About these data: all values are estimated by a machine-learned model of the named method and are neither calculated nor measured. Some random noise has been added.

The table lists the ML-estimated HSE06 pair stabilization energy (energy saved by combining two neutral defects into a neutral complex) for As at a site normally held by Zn next to Se on the S sublattice in zinc-blende ZnS as 0.66 eV.
As for the nearest-neighbour pair of a single Ba atom replacing Zr and a single Na interstitial in HfZrO4 (remark: all defects neutral), the defect-defect binding energy with ML-estimated HSE06 comes out at about 5.3 eV.
Question: For a pair of adjacent defects in InGaAs2 (P-4m2) comprising an interstitial Ti atom and a vacant As site, what is the binding energy (energy released when two neutral defects form a neutral pair) in ML-estimated HSE06? Answer: about 1.5 eV.
Using ML-estimated HSE06, we find that the pairing energy (isolated neutral defects minus neutral pair, positive if bound) for the nearest-neighbour configuration of Br at a site normally held by O and Re substituting for Sc in Sc2O3 (Ia-3) is about 0.4 eV.
For the 1NN complex of substitutional Bi on the O site with Fe on the Al sublattice in Al2O3 (C2/m), the neutral binding energy (referenced to the two isolated neutral defects, positive if pairing is favoured) at the ML-estimated HSE06 level of theory is 1.8 eV.
Density functional theory with ML-estimated HSE06 puts the pair binding strength (energy by which the neutral pair lies below its separate neutral constituents) for the nearest-neighbour pair of the S_O substitutional defect and one Pd atom in place of a host Si atom in ZrSiO4 (I41/amd) at 2.23 eV.
ML-estimated HSE06 predicts the complex binding energy (sum of the two neutral formation energies minus that of the neutral pair) for a pair of adjacent defects in hafnon, HfSiO4 comprising the F_i defect and the Ge-on-Si substitution to be 1.28 eV.
As for the Cu-on-Ca substitution paired with the Te-on-F substitution at nearest-neighbour distance in fluorite CaF2, the complex binding energy (sum of the two neutral formation energies minus that of the neutral pair) with ML-estimated HSE06 comes out at 3.7 eV.
For an interstitial Li atom and substitutional Ti on the B site on neighbouring sites in BN (P63/mmc), ML-estimated HSE06 gives the pair binding energy (neutral charge states, negative if unbound) as about 1.7 eV.
Q: What is the ML-estimated HSE06 neutral complex binding energy for La at a site normally held by Al adjacent to interstitial Li in zinc-blende AlAs? A: 0.9 eV.
The table lists the ML-estimated HSE06 pair binding energy (neutral charge states, negative if unbound) for monoclinic ZrO2 with the Sb-on-O substitution sitting right next to Mo substituting for Zr as 1.53 eV.
For the Co interstitial paired with the Nb-on-N substitution at nearest-neighbour distance in Si2N2O (Cmc21), ML-estimated HSE06 gives the binding energy (neutral pair relative to its separate neutral parts, positive if bound) as 0.8 eV.
